{"formula": "TlBa2PrNi2O7", "sg": "P2_1, No. 4", "xc": "ML-r2SCAN meta-GGA", "remark": "4f moments left out", "magnon bandwidth [meV]": 136}